Machine-learning estimates, not calculations

| Crystal | Theory | Remark | Work of separation [J/m²] |
|---|---|---|---|
| tetragonal ZnF2 (100) covered by MAX-phase Ti2AlN (0001) | estimated r²SCAN+rVV10 | this method failed a lab check: work of separation | 3.3 |
| spinel MgSc2S4 (110) covered by cubic CdF2 (110) | estimated r²SCAN+rVV10 | - | 1.1 |
| Sn (100) deposited on YSi (010) (CrB type) | estimated r²SCAN+rVV10 | this method has passed no lab check, and failed one on pairs that react | 1.8 |
| tetragonal PrOCl (001) covered by cubic NbC (100) | estimated r²SCAN+rVV10 | this method failed a lab check: work of separation | 0.4 |
| cubic Na2Se (111) covered by trigonal HfTe2 (0001) | estimated r²SCAN+rVV10 | this method failed a lab check: work of separation | 0.3 |
| CuPd (110) deposited on TiO2 (001) (anatase structure) | estimated r²SCAN+rVV10 | this method failed a lab check: a work of adhesion's change between two substrates | 1.2 |
| AlB2-type ThNi2 (0001) covered by monoclinic Ni3Sn4 (001) | estimated r²SCAN+rVV10 | - | 3.3 |
| Pnma SrZnO2(100) on P63/mmc TlInS2(0001) | estimated r²SCAN+rVV10 | - | 0.3 |
| cubic HfC (100) covered by rutile IrO2 (100) | estimated r²SCAN+rVV10 | - | 2.5 |
| Ag (111) deposited on GaPO4 (01−12) (berlinite type) | estimated r²SCAN+rVV10 | this method failed a lab check: a work of adhesion's change between two substrates | 0.4 |
| P-3m1 CaMg2Bi2(0001) on Cmc21 Si2N2O(110) | estimated r²SCAN+rVV10 | - | 1.4 |
| cubic SrF2 (111) covered by cubic Mo3Ge (100) | estimated r²SCAN+rVV10 | this method failed a lab check: work of separation | 0.7 |
| TiO2 (112) [I41/amd] covered by tetragonal SrTiN2 (001) | estimated r²SCAN+rVV10 | - | 1 |
| α-Li3N (10-10) covered by trigonal TiSe2 (0001) | estimated r²SCAN+rVV10 | this method failed a lab check: work of separation | 0.8 |
| Li (110) deposited on LiYF4 (101) (scheelite type) | estimated r²SCAN+rVV10 | this method failed a lab check: a work of adhesion's change between two substrates | 0.7 |
| Pnma GdScO3(100) on Fm-3m HgF2(110) | estimated r²SCAN+rVV10 | - | 2.6 |
| tetragonal Nb5Se4 (110) covered by cubic TiC (100) | estimated r²SCAN+rVV10 | - | 1.2 |
| orthorhombic PtSi (011) covered by monoclinic TaSb2 (001) | estimated r²SCAN+rVV10 | - | 2.7 |
| hexagonal K3P (10-10) covered by orthorhombic RuB2 (110) | estimated r²SCAN+rVV10 | this method failed a lab check: work of separation | 0.9 |
| P4/nmm LaOBr(001) on P42/mnm SnO2(100) | estimated r²SCAN+rVV10 | - | 0.3 |
| rhombohedral KLaO2 (0001) covered by cubic Fe (110) | estimated r²SCAN+rVV10 | this method failed a lab check: work of separation | 0.5 |
| β-ThCl4 (101) covered by cubic Ir (111) | estimated r²SCAN+rVV10 | this method failed a lab check: work of separation | 0.6 |
| P63/mmc Re(10-10) on P6/mmm CoSn(0001) | estimated r²SCAN+rVV10 | - | 5.3 |
| I4/mcm Ni2B(110) on Fm-3m LaSe(100) | estimated r²SCAN+rVV10 | - | 2.3 |
| R-3 BaSnF6(01-12) on Fm-3m Cs2ZrCl6(100) | estimated r²SCAN+rVV10 | - | 0.3 |
| I4/mcm CoSn2(101) on R-3m Sr3P2O8(01-15) | estimated r²SCAN+rVV10 | this method failed a lab check: work of separation | 0.6 |
| Au(111) on HfSi2(111) (C49 structure) | estimated r²SCAN+rVV10 | this method has passed no lab check, and failed one on pairs that react | 2.3 |
| MAX-phase Ti2AlN (0001) covered by antiperovskite Ti3AlC (110) | estimated r²SCAN+rVV10 | - | 4.3 |
| monoclinic AlNbO4 (001) covered by tetragonal Cr5B3 (112) | estimated r²SCAN+rVV10 | this method failed a lab check: work of separation | 1.7 |
| cubic Rb2PbCl6 (111) covered by β-W (111) | estimated r²SCAN+rVV10 | this method failed a lab check: work of separation | 2.8 |
| cubic TaN (100) covered by L12 VRh3 (100) | estimated r²SCAN+rVV10 | - | 3.7 |
| Mo (110) deposited on Sr-terminated SrSnO3 (010) (orthorhombic perovskite type) | estimated r²SCAN+rVV10 | this method failed a lab check: a work of adhesion's change between two substrates | 1.2 |